{"compound": "glassy Si₀.₅₁B₀.₄₂Zr₀.₀₇Ox", "method": "ML-DFT-r2SCAN", "remark": "a learned potential made the glass", "static dielectric constant": 4.2}
{"compound": "K2SnP2", "space_group": "Ibam", "method": "ML-r2SCAN+rVV10", "mean linear thermal expansion at 300 K [ppm/K]": 22}
{"compound": "glassy Zr₀.₄₇Si₀.₃₃Nb₀.₂Ox", "method": "ML-r2SCAN+rVV10", "remark": "a learned potential made the glass", "density [g/cm³]": 4.2}
{"compound": "glassy HfZrTiOx (Hf:Zr:Ti = 58:30:12)", "method": "ML-r2SCAN+rVV10", "remark": "a learned potential made the glass", "Young's modulus [GPa]": 143}
{"compound": "barium telluride (100)/barium sulfide (100) stack", "method": "ML-r2SCAN+rVV10", "remark": "this method failed a lab check", "work of separation [J/m²]": 0.5}
{"compound": "TaSi2 on GaN(0001)", "method": "ML-DFT-r2SCAN", "interface energy [J/m²]": 1.7}
{"compound": "Ac₂La₃Al₁₅Co₆Pt₂", "space_group": "Cm", "system": "(110) surface", "method": "ML-DFT-r2SCAN", "surface energy [J/m²]": 1.3}
{"compound": "TmAgTe₂", "space_group": "P4̄2₁m", "system": "(100) surface", "method": "ML-r2SCAN+rVV10", "remark": "4f levels left out", "ionization potential [eV]": 5.6}
{"compound": "glassy Sn₀.₇₁Ga₀.₁₇Zn₀.₁₂Ox", "method": "ML-r2SCAN+rVV10", "remark": "a learned potential made the glass", "formation energy [eV/atom]": -1.8}
{"compound": "InP", "space_group": "F4̄3m", "system": "point defect Mg(In)", "method": "ML-DFT-HSE06", "remark": "further charges may be stable", "transition level above valence band (0/-1) [eV]": 0.0}
{"compound": "In₀.₂₅Al₀.₇₅Sb–In₀.₆₂₅Ga₀.₃₇₅As heterointerface, (110) orientation, at the in-plane lattice constant of In₀.₇₅Al₀.₂₅P", "method": "ML-HSE06 + spin-orbit coupling", "remark": "this method failed a lab check", "hole barrier from the first layer into the second [eV]": 0.7}
{"compound": "VMoC₂", "space_group": "R3̄m", "system": "V–C exchange defect, charge: 0", "method": "ML-DFT-r2SCAN", "energy to exchange two nearby atoms [eV]": 6.6}